# Surrogate-model predictions for possibly hypothetical materials (not simulated directly)

[ML-r²SCAN] orthorhombic SrSiN2 in Cmce, no. 64: electronic permittivity = 4.52